Surrogate-model predictions

## SiC (P63mc), W migration by the interstitial mechanism, 4H, charge +1
ML-predicted r2SCAN meta-GGA results
migration barrier: 2.04 eV